## Rb3Pb2PaO6 (P-3m1), neutral O vacancy, O-rich
ML-DFT (r2SCAN) results
E_form: 4.62 eV